Machine-learning estimates for real and hypothetical materials (not simulated directly)

We ran ML-DFT-r2SCAN on TiGa₃ deposited on BeTe(001) and found that its interfacial energy γ is 0.96 J m⁻².
We ran ML-DFT-r2SCAN on the (110) surface of BaPd₃Sb (#74) and found that its E_vac − EF is 3.38 eV.
When Mo₂Pd₃ (#12) is calculated with ML-DFT-r2SCAN, the predicted Eg is 0.00 eV.
We ran ML-DFT-HSE06 on MgPd9Cu2 (P4/mmm) and found that its predicted Eg is 0.00 eV.
When B₆Ni₂SiTa₄V₂ (#164) is calculated with ML-DFT-r2SCAN, the E_f is -0.73 eV/atom.
We ran an ML model of the study of adsorption in HSE06 (starting from r2SCAN's structures) on the (0001) surface of Ca₂O₃Ra (#164) and found that its ΔE_F* (HSE06) is -0.35 eV.
We ran ML-r2SCAN+rVV10 on BaCu2Se2 (Pnma) and found that its predicted Eg is 1.03 eV.
We ran ML-r2SCAN+rVV10 on the (110) surface of B₂O₄Pd (#122) and found that its VBM depth below vacuum is 6.87 eV.
We ran ML-DFT (LDA) on the (20-21) surface of Zr3Sc6V3C3O7 (P63/mmc) and found that its specific surface energy is 2.08 J m⁻².
We ran an ML model of a dielectric-dependent hybrid + SOC on SrSnₓTi₁₋ₓO₃ (x = 0.75)/AgNbO₃, (001) orientation, at the in-plane lattice constant of SrSn₀.₇₅Ti₀.₂₅O₃ (remark: this method failed a lab check) and found that its valence-band offset (SrSn₀.₇₅Ti₀.₂₅O₃ minus AgNbO₃) is -1.21 eV.
We ran ML-DFT-HSE06 on N on O's site in BiSbO4 (C2/c) (remark: further charges may be stable) and found that its (+1/0) thermodynamic transition level above the valence band edge is 1.21 eV.
When F-43m InP(110) on P63/mmc MoSe2(0001), fit 2 is calculated with ML-r2SCAN+rVV10 with HSE06 band edges, the valence-band offset (InP minus MoSe₂) is -0.17 eV.
We ran ML-DFT-HSE06 on Cr₂Cs₄F₂₀InTb (#2) (remark: 4f levels left out) and found that its predicted Eg is 2.34 eV.
We ran ML-DFT-HSE06 on Sb at the Po position in O₂Po (#92) (remark: further charges may be stable) and found that its (0/−1) thermodynamic transition level above the valence band edge is 2.07 eV.
We ran ML-r2SCAN+rVV10 with HSE06 band edges on a hexagonal SrP(101̄0)/half-Heusler ZrRhSb(110) heterostructure and found that its valence-band offset (SrP minus ZrRhSb) is -0.33 eV.
When Ba₂MoNbRh₉ (#147) is calculated with ML-DFT-r2SCAN, the modulus of rigidity (G) is 46.8 GPa.